Surrogate-model predictions

Crystal	Method	Remark	Work of separation W_sep [J/m^2]
ScAuSn(100) covered by LaBi(100)	estimated r2SCAN+rVV10	this method failed a lab check: work of separation	1.8
δ-NbN(100) covered by LaCu2(10-11)	estimated r2SCAN+rVV10	-	1.8
Ti(0001) covered by LiGa(110)	estimated r2SCAN+rVV10	-	2.8
BeO(10-10) covered by V3B4(112)	estimated r2SCAN+rVV10	this method failed a lab check: work of separation	1.3
ScTaO4(010) covered by SrSn(001)	estimated r2SCAN+rVV10	this method failed a lab check: work of separation	0.7
AuSn(0001) covered by cubic TaN(100)	estimated r2SCAN+rVV10	-	1.7
In6WO12(0001) covered by ZnPdF6(0001)	estimated r2SCAN+rVV10	-	0.6
SiO2(001) (I-42d) covered by Ti4O5(001)	estimated r2SCAN+rVV10	this method failed a lab check: work of separation	2.1
K2SnCl6(111) covered by YGa2(11-20)	estimated r2SCAN+rVV10	this method failed a lab check: work of separation	1.1
BaSb2O6(11-20) covered by TaN(10-10) (P-6m2)	estimated r2SCAN+rVV10	this method failed a lab check: work of separation	1.8
CuTe(001) covered by PdSi(011)	estimated r2SCAN+rVV10	-	0.6
RbPrSe2(0001) covered by KCl(100)	estimated r2SCAN+rVV10	-	0.2
MgAl2O4(110) covered by Pt2Si(100)	estimated r2SCAN+rVV10	this method failed a lab check: work of separation	1.2
PtSn(10-10) covered by Ir(100)	estimated r2SCAN+rVV10	-	3.4
P-6m2 LiPd(0001) on P42/mnm GeO2(100)	estimated r2SCAN+rVV10	this method failed a lab check: work of separation	3
Ag3AsS4(010) covered by YCu5(10-10)	estimated r2SCAN+rVV10	this method failed a lab check: work of separation	2.5
Mg(0001) covered by NdTe(100)	estimated r2SCAN+rVV10	-	0.8
P63/mmc LiO(0001) on P-3c1 Mg4Nb2O9(0001)	estimated r2SCAN+rVV10	-	1.8
Ti3AlC2(0001) covered by Pt(100)	estimated r2SCAN+rVV10	-	6.8
GaAs(100) covered by Mo3Ga(100)	estimated r2SCAN+rVV10	this method failed a lab check: work of separation	2.8
hexagonal CdS(0001)B covered by Ta2AlC(0001)	estimated r2SCAN+rVV10	this method failed a lab check: work of separation	3.6
PtTe(0001) covered by LaCd(110)	estimated r2SCAN+rVV10	-	1.7
Fm-3m RbBr(110) on Pnma BaCl2(100)	estimated r2SCAN+rVV10	-	0.3
Nb3S4(11-20) covered by PdTe2(0001)	estimated r2SCAN+rVV10	-	0.6